Estimates, from a fitted model

# ML-estimated band gap [eV]; ML-estimated Young modulus [GPa]; ML-estimated thermal conductivity [W m⁻¹ K⁻¹]
Mo$_{0.33}$W$_{0.67}$Se$_{2}$: 1.6 86 24.3
orthorhombic EuZnSiS$_{4}$ (Fddd): 2.7 61 1.56
CdCu$_{1.95}$Ag$_{0.05}$GeSe$_{4}$: 1.2 62 1.94
Na$_{2}$KP: 1.4 35.8 1.68
KAg2TeS6: 2.0 28.7 0.53
FeH$_{2}$BrO$_{2}$: 2.2 41.4 3.76
HoYO3: 5.8 193 3.80
TeMo$_{3}$Se$_{7}$Cl$_{6}$: 1.4 24.3 1.06
Li1.8Na0.2HfO3: 5.8 162 2.53
GaAs0.91Sb0.09: 1.1 107 14.5
PrBiO$_{3}$: 2.7 101 1.27
Ba$_{3}$Pd(SbSe$_{4}$)$_{2}$: 1.0 41.5 0.57
CrSCl: 1.6 48.7 6.5
SrMg$_{2}$As$_{2}$: 1.7 89 5.8
CsZr$_{1.2}$W$_{0.8}$O$_{6}$: 3.6 128 1.67
SnPbSe$_{2}$: 0.23 63 0.95
ZnGeAg$_{2}$Se$_{4}$: 1.6 46.8 0.59
ZnAlAsTe: 2.2 81 8.1
EuCd$_{0.7}$Mn$_{0.3}$GeSe$_{4}$: 2.0 46.0 0.84
Sc$_{0.6}$Al$_{0.4}$H$_{3}$: 3.1 110 6.4
SrRh4In2Ge4: 0.42 150 5.4
I$_{10}$S$_{19}$: 2.1 16.4 1.86
Mg$_{0.42}$Ca$_{0.58}$GeN$_{2}$: 3.7 182 8.8
Sr$_{3}$Zr$_{2}$O$_{7}$: 5.1 192 2.60
orthorhombic Tl$_{2}$GeS$_{3}$ (Cmc2$_{1}$): 2.1 23.1 0.52
Rb3La2Nb3S12: 2.1 35.5 0.77
Ca2CdWO6: 3.5 157 2.35
Ge$_{2}$Hg$_{3}$Tl$_{2}$S$_{8}$: 2.4 35.2 0.474
Ga$_{0.01}$In$_{0.99}$Sb: 0.20 55 10.0
In$_{2}$Bi$_{3}$S$_{7}$I: 1.6 46.2 0.68
Al$_{3}$WSeBr$_{13}$: 2.3 12.9 0.69
Ge1.4MgNa4Se6Si0.6 (C2): 2.5 36.9 0.65